Machine-learning estimates for possibly hypothetical materials (not first-principles results).

1. AlP/GaAs0.375P0.625 interface, (001) orientation, at the in-plane lattice constant of GaAs: ML-HSE06+SOC (remark: this method failed a lab check) barrier height for holes going from AlP to GaAs0.375P0.625 -0.7 eV
2. In0.5Ga0.5Sb/GaAs0.0625Sb0.9375 on Si0.25Ge0.75(001): ML-HSE06+SOC (remark: this method failed a lab check) barrier height for holes going from In0.5Ga0.5Sb to GaAs0.0625Sb0.9375 0.2 eV
3. Si0.1875Ge0.8125/Si0.53125Ge0.40625Sn0.0625 on Ge(001): ML-HSE06+SOC (remark: this method failed a lab check) barrier height for holes going from Si0.1875Ge0.8125 to Si0.53125Ge0.40625Sn0.0625 0.2 eV
4. CdS0.5Se0.5/In0.0625Ga0.9375As0.0625Sb0.9375 interface, (001) orientation, at the in-plane lattice constant of GaSb: ML-HSE06+SOC (remark: this method failed a lab check) barrier height for holes going from CdS0.5Se0.5 to In0.0625Ga0.9375As0.0625Sb0.9375 -1.6 eV
5. GaAs0.375Sb0.625/In0.0625Ga0.9375Sb interface, (001) orientation, at the in-plane lattice constant of AlAs0.4375Sb0.5625: ML-HSE06+SOC (remark: this method failed a lab check) barrier height for holes going from GaAs0.375Sb0.625 to In0.0625Ga0.9375Sb -0.3 eV
6. MgS0.5Se0.5/Cd0.3125Mg0.6875S interface, (001) orientation, at the in-plane lattice constant of Hg0.625Cd0.375S: ML-HSE06+SOC (remark: this method failed a lab check) barrier height for holes going from MgS0.5Se0.5 to Cd0.3125Mg0.6875S 0.1 eV
7. GaAs0.5Sb0.5/Cd0.875Mg0.125S on In0.875Al0.125As(001): ML-HSE06+SOC (remark: this method failed a lab check) barrier height for holes going from GaAs0.5Sb0.5 to Cd0.875Mg0.125S 1.8 eV
8. GaAs/Al0.4375Ga0.5625As0.4375P0.5625 interface, (001) orientation, at the in-plane lattice constant of InP: ML-HSE06+SOC (remark: this method failed a lab check) barrier height for holes going from GaAs to Al0.4375Ga0.5625As0.4375P0.5625 0.4 eV
9. GaAs/Hg0.0625Zn0.1875Cd0.75S interface, (001) orientation, at the in-plane lattice constant of GaP0.9375Sb0.0625: ML-HSE06+SOC (remark: this method failed a lab check) barrier height for holes going from GaAs to Hg0.0625Zn0.1875Cd0.75S 1.4 eV
10. Al0.75Ga0.25P/GaAs0.375P0.625 on GaAs(001): ML-HSE06+SOC (remark: this method failed a lab check) barrier height for holes going from Al0.75Ga0.25P to GaAs0.375P0.625 -0.6 eV
11. CdS0.1875Se0.8125/Zn0.0625Cd0.9375Se interface, (110) orientation, at the in-plane lattice constant of InAs: ML-HSE06+SOC (remark: this method failed a lab check) barrier height for holes going from CdS0.1875Se0.8125 to Zn0.0625Cd0.9375Se -0.1 eV
12. In0.1875Al0.125Ga0.6875As0.5P0.5/In0.375Al0.625As0.5P0.5 interface, (110) orientation, at the in-plane lattice constant of Al0.8125Ga0.1875P: ML-HSE06+SOC (remark: this method failed a lab check) barrier height for holes going from In0.1875Al0.125Ga0.6875As0.5P0.5 to In0.375Al0.625As0.5P0.5 0.2 eV
13. GaAs0.5625Sb0.4375/InAs0.4375P0.5625 on GaAs(001): ML-HSE06+SOC (remark: this method failed a lab check) barrier height for holes going from GaAs0.5625Sb0.4375 to InAs0.4375P0.5625 0.5 eV
14. In0.9375Al0.0625As0.5P0.5/In0.5625Ga0.4375P on InP(001): ML-HSE06+SOC (remark: this method failed a lab check) barrier height for holes going from In0.9375Al0.0625As0.5P0.5 to In0.5625Ga0.4375P 0.1 eV
15. Al0.5625Ga0.4375N/Mg0.375Cd0.125Zn0.5O interface, (10−10) orientation, at the in-plane lattice constant of ZnO: ML-HSE06+SOC (remark: this method failed a lab check) barrier height for holes going from Al0.5625Ga0.4375N to Mg0.375Cd0.125Zn0.5O 0.0 eV
16. In0.875Al0.125As/AlAs0.8125Sb0.1875 interface, (001) orientation, at the in-plane lattice constant of InP: ML-HSE06+SOC (remark: this method failed a lab check) barrier height for holes going from In0.875Al0.125As to AlAs0.8125Sb0.1875 0.2 eV